MnCo4VGa2 intermetallic (P4/mmm, no. 123); ML-r²SCAN; transverse sound velocity 3.5 km s⁻¹
TaRh2Ni intermetallic (Cmce, no. 64); ML-r²SCAN; transverse sound velocity 3.0 km s⁻¹
barium cobalt germanide BaCoGe (P4/nmm, no. 129); ML-r²SCAN; transverse sound velocity 1.6 km s⁻¹
strontium rhodium gallium arsenide Sr2Rh4GaAs3 (P-4m2, no. 115); ML-r²SCAN; transverse sound velocity 2.4 km s⁻¹